Cu2In2MoPdRhZr3 (R3m); ML-r2SCAN meta-GGA; luminous transmittance T_lum for a 10 nm thin film: 21.3 %
GaMn2Na3O6 (C2/m); ML-r2SCAN meta-GGA; cohesive energy: 4.54 eV per atom
CuAu (101) on a FeB-type titanium monosilicide (110) substrate; ML-r²SCAN+rVV10; interfacial distance: 1.64 Å
indium (101) (I4/mmm) on top of Y5Si3 (10-10) (P6_3/mcm); ML-r²SCAN+rVV10; contact potential difference Φ(film) − Φ(substrate): 1.08 eV
As2LuS6Tl (P2_1); ML-r2SCAN meta-GGA; non-SOC r2SCAN band gap: 1.63 eV
KSe6Th2 (Immm); ML-r²SCAN+rVV10; R at λ = 633 nm: 36.6 %
AuSbSe2 (Pnma), (210) surface; ML-r²SCAN+rVV10; occupied surface-state energy referenced to the valence band top: 0.113 eV
CuGa2MgZn (P4mm); ML-r2SCAN meta-GGA; square root of the mean-square Fermi velocity: 12.0 ×10⁵ m/s
O9Sc2Se3 (Pnma); ML-r²SCAN shifted to the HSE06 gap; Δn(589 nm): 0.082
F7MnRh (P2_1); ML-r²SCAN+U and HSE06; largest longitudinal open-circuit electric field per unit uniaxial stress: 45 mV m/N
KHgGePS5 (P213); ML-r2SCAN meta-GGA; k²_max (thickness-shear mode): 3.3 %
CuC (P63/mmc); ML-r2SCAN meta-GGA; product of resistivity and electron mean free path along the least favourable axis: 32.0 ×10⁻¹⁶ Ω m²
Co16Cu7Mg8P32Rh (P-4); ML-HSEsol; estimated band gap with SOC: 0.07 eV
BiLuO8V2 (I-4m2); ML-r2SCAN meta-GGA; largest shear piezoelectric strain coefficient: 6.5 pC/N
Ba2CrGe2O7 (P63), at 300 K; ML-r²SCAN+U; percent 4-phonon contribution to τ⁻¹ of heat-carrying phonons: 11.0
Mg38SnHg9Pt4 (I-42d); ML-r2SCAN meta-GGA; formation energy with SOC: -0.30 eV per atom